Calculated results with some random noise added

Within approximate HSE06, the nearest-neighbour pair of the Ga_Sn substitutional defect and substitutional Y on the Sn site in α-SnO is found to have a charge-neutral pair binding energy of 0.9 eV.
The H interstitial directly beside O on the N sublattice in wurtzite GaN was studied in approximate HSE06, where its transition level above valence band (+2/0) equals 2.13 eV.
Within approximate HSE06, B on the Ge site next to S on the Ge site in diamond-cubic Ge [Fd-3m] is found to have a neutral binding energy of 0.86 eV.
Within approximate HSE06, one La atom in place of a host Ca atom paired with Y occupying one Ca site at nearest-neighbour distance in fluorite CaF2 (remark: the host may rearrange around La_Ca–Y_Ca(-1); the host may rearrange around Y_Ca(-1)) is found to have an association energy for La_Ca(0) + Y_Ca(-1) → La_Ca–Y_Ca(-1) of 1.43 eV.
Li at a Mg site in periclase (MgO) was studied in approximate HSE06, where its 0/-1 ionization level above the VBM equals 0.15 eV.
The F_O-H_i pair in wurtzite ZnO was studied in approximate HSE06, where its E_B (neutral) equals 0.21 eV.
The Ge-on-C substitution as a nearest neighbour of a single H interstitial in diamond was studied in approximate HSE06 (remark: Ge_C–H_i(0) is lower with its parts further apart), where its +1/0 level below the conduction band minimum equals 3.39 eV.
A complex of an O vacancy and a vacancy on the Zr site in monoclinic ZrO2 [P21/c] was studied in approximate HSE06 (remark: the host may rearrange around v_O–v_Zr(+2); a lower state of v_O–v_Zr(+2) may be missing; the host may rearrange around v_Zr(0); v_Zr can rearrange into a lower defect), where its binding energy (attraction positive) for v_O(+2) + v_Zr(0) → v_O–v_Zr(+2) equals 0.65 eV.
Within approximate HSE06, Ga in place of one Zn atom next to a Li atom occupying a Zn site in crystalline InGaZnO4, with Ga and Zn ordered in rows is found to have an energy released by the reaction Ga_Zn(+1) + Li_Zn(0) → Ga_Zn–Li_Zn(+1) of 0.15 eV.
Boron on the nitrogen site next to substitutional carbon on the nitrogen sublattice in hexagonal BN was studied in approximate HSE06 (remark: B_N(+1) may not be converged), where its association energy for B_N(+1) + C_N(0) → B_N–C_N(+1) equals 1.75 eV.
Within approximate HSE06, Pt on Si's site next to interstitial Na in diamond cubic Si [Fd-3m] is found to have a transition level above valence band (+2/+1) of 0.22 eV.
Within approximate HSE06, a complex of a vacant O site and a H_i interstitial in θ-Al2O3 (remark: the atom fills the vacancy) is found to have a binding energy (Fermi level at mid-gap) of 2.04 eV.
Si substituting for As next to a Zn_Ga substitution in zinc-blende GaAs [F-43m] was studied in approximate HSE06, where its fixed-charge binding energy (q = -1) equals -0.56 eV.
Interstitial As [+3] in garnet Y3Al5O12 was studied in approximate r2SCAN, where its migration energy (along [1 1 1]) equals 0.64 eV.
Within approximate HSE06, magnesium in place of one silicon atom beside substitutional aluminum on the silicon sublattice in 4H-SiC is found to have a binding energy (positive if they attract) (Al_Si(-1) + Mg_Si(-1) → Al_Si–Mg_Si(-2)) of -0.36 eV.
F_int(-1) in Ga2O3 [C2/m] (β-phase) was studied in approximate r2SCAN, where its migration energy (along [0 1 0]) equals 0.23 eV.